{"compound": "trigonal Ni3HfO5", "space_group": "P3", "method": "ML-r²SCAN", "optical dielectric constant calculated with r2SCAN": 5.06}
{"compound": "In0.3125Al0.6875N/GaN on AlN(10−10)", "method": "ML-HSE06 + SOC", "remark": "this method failed a lab check", "hole barrier from In0.3125Al0.6875N into GaN [eV]": -0.01}
{"compound": "1L GeS on a Co(0001) electrode", "method": "ML-r2SCAN+rVV10 with HSE06 band edges", "remark": "this method failed a lab check", "Ec − EF at the interface [eV]": 1.02}
{"compound": "rhombohedral ZrGa8C7", "space_group": "R-3m", "method": "ML-r²SCAN", "orientation-averaged linear expansion coefficient α(300 K) [ppm/°C]": 7.1}
{"compound": "Sr2Dy5AsO12", "space_group": "Cc", "system": "at 300 K", "method": "ML-r²SCAN", "monoisotopic lattice thermal conductivity [W/(m K)]": 2.63}
{"compound": "trigonal Sr5Ta4O15", "space_group": "P-3m1", "method": "ML-r²SCAN", "static k value": 53.2}
{"compound": "orthorhombic Ba2Pt8As", "space_group": "Amm2", "method": "ML-r²SCAN", "modulus of elasticity in shear [GPa]": 53}
{"compound": "orthorhombic Ba2NiF6", "space_group": "Cmce", "method": "ML-HSE", "high-frequency relative permittivity": 2.42}
{"compound": "cubic Zn16S15", "space_group": "I-43m", "system": "absolute temperature 300 K", "method": "ML-r²SCAN", "monoisotopic lattice thermal conductivity [W/(m K)]": 19.1}
{"compound": "rhombohedral K4MgP2", "space_group": "R-3m", "method": "ML-r2SCAN+rVV10", "remark": "without LO-TO splitting", "highest phonon wavenumber at q = 0 (without LO–TO splitting) [cm^-1]": 426}
{"compound": "rhombohedral LaGaO3", "space_group": "R-3c", "method": "ML-r2SCAN+U", "orientation-averaged linear expansion coefficient α(300 K) [ppm/°C]": 9.3}
{"compound": "Zn2WO4(TeO3)", "space_group": "Pnma", "system": "Cu on Te's site, in the growth that favours it most", "method": "ML-r2SCAN with HSE06 band edges", "remark": "further charges may be stable", "formation energy with the Fermi level at midgap [eV]": 2.15}
{"compound": "Y10Hf2Sn4Pb3", "space_group": "P1", "method": "ML-r²SCAN", "modulus of elasticity in shear [GPa]": 38.0}
{"compound": "Ca2Al2SiO7", "space_group": "P212121", "method": "ML-r²SCAN", "remark": "without LO-TO splitting", "highest phonon wavenumber at q = 0 (without LO–TO splitting) [cm^-1]": 1034}
{"compound": "tetragonal CrZnAl2", "space_group": "P42/mnm", "system": "(314) surface plane", "method": "ML-r²SCAN", "surface energy [J/m2]": 1.45}
{"compound": "RbAgO", "space_group": "I4/mmm", "system": "C on O's site", "method": "ML-r2SCAN+rVV10 with HSE06 band edges", "remark": "further charges may be stable", "(+/0) defect level above the top of the valence band [eV]": 1.60}